Cu3Au(100)/Ge4As2Te7(0001) stack / ML-r²SCAN+rVV10 / closest atomic contact across the interface: 2.57 Å
NbIr(100)/AuSn4(001) stack / ML-r²SCAN+rVV10 / closest atomic contact across the interface: 2.69 Å
diplatinum silicide (101)/bismuth(01-12) stack, fit 3 / ML-r²SCAN+rVV10 / closest atomic contact across the interface: 2.73 Å
silver aluminate (10-10)/ZnO2H2(001) stack / ML-r²SCAN+rVV10 / closest atomic contact across the interface: 1.87 Å
gallium telluride (20-1)/titanium nitride (100) stack / ML-r²SCAN+rVV10 / closest atomic contact across the interface: 3.13 Å
P-421m AgYTe2(100) on Immm K2PtS2(011) / ML-r²SCAN+rVV10 / closest atomic contact across the interface: 3.36 Å
ditantalum nitride (10-10)/RuAl2(001) stack / ML-r²SCAN+rVV10 / closest atomic contact across the interface: 2.11 Å
sodium antimonide (10-10)/calcium sulfide (100) stack, fit 2 / ML-r²SCAN+rVV10 / closest atomic contact across the interface: 2.79 Å
P63/mmc WSe2(0001) on P-3m1 Ta2C(0001) / ML-r²SCAN+rVV10 / closest atomic contact across the interface: 2.61 Å
ruthenium diboride (001)/calcium oxide (100) stack / ML-r²SCAN+rVV10 / closest atomic contact across the interface: 2.22 Å
strontium fluoride (110)/vanadium aluminum carbide (0001) stack / ML-r²SCAN+rVV10 / closest atomic contact across the interface: 2.03 Å
I41/amd Mo2N(001) on P-3m1 CaZn2P2(0001) / ML-r²SCAN+rVV10 / closest atomic contact across the interface: 2.20 Å
calcium sulfide (100)/zirconium ditelluride (0001) stack / ML-r²SCAN+rVV10 / closest atomic contact across the interface: 3.50 Å
zirconium(0001)/barium tungstate (001) stack / ML-r²SCAN+rVV10 / closest atomic contact across the interface: 2.11 Å
strontium dialuminate (001)/strontium metatantalate (100) stack / ML-r²SCAN+rVV10 / closest atomic contact across the interface: 1.81 Å
titanium disilicide (010) [Fddd]/BaHfN2(001) stack / ML-r²SCAN+rVV10 / closest atomic contact across the interface: 1.86 Å
lanthanum indate (110)/molybdenum disilicide (001) stack / ML-r²SCAN+rVV10 / closest atomic contact across the interface: 1.64 Å
platinum(100)/calcium pyrotantalate (100) stack / ML-r²SCAN+rVV10 / closest atomic contact across the interface: 2.03 Å
strontium stannate (010)/zinc selenide (110) stack / ML-r²SCAN+rVV10 / closest atomic contact across the interface: 2.00 Å
trivanadium silicide (100)/t-ZrO2(100) stack / ML-r²SCAN+rVV10 / closest atomic contact across the interface: 1.90 Å
lanthanum hafnate (110)/ruthenium monosilicide (110) stack / ML-r²SCAN+rVV10 / closest atomic contact across the interface: 1.68 Å
antimony(0001)/ZrNi3(0001) stack / ML-r²SCAN+rVV10 / closest atomic contact across the interface: 2.48 Å
ZrW2(110)/cubic tantalum nitride (100) stack / ML-r²SCAN+rVV10 / closest atomic contact across the interface: 2.12 Å
Imma MgB7(010) on I41/amd LuVO4(100) / ML-r²SCAN+rVV10 / closest atomic contact across the interface: 1.58 Å
rubidium fluoride (100)/InGaP2(100) [zincblende (110)] stack / ML-r²SCAN+rVV10 / closest atomic contact across the interface: 2.12 Å
niobium(110)/indium germanate (010) stack / ML-r²SCAN+rVV10 / closest atomic contact across the interface: 2.05 Å
platinum(111)/Pt2Ge(10-10) stack, fit 4 / ML-r²SCAN+rVV10 / closest atomic contact across the interface: 2.48 Å
R3m CsGeI3(11-20) on Pm-3m ScAl3(100), fit 2 / ML-r²SCAN+rVV10 / closest atomic contact across the interface: 2.73 Å
potassium magnesium fluoride (100)/ruthenium ditelluride (100) stack / ML-r²SCAN+rVV10 / closest atomic contact across the interface: 3.04 Å
NiMnSb(111)/vanadium dihydride (111) stack / ML-r²SCAN+rVV10 / closest atomic contact across the interface: 1.76 Å
holmium(10-10)/silver cobalt oxide (0001) stack / ML-r²SCAN+rVV10 / closest atomic contact across the interface: 2.23 Å
P63/mmc PdTe(10-10) on I-43d Bi4Ge3O12(100) / ML-r²SCAN+rVV10 / closest atomic contact across the interface: 2.01 Å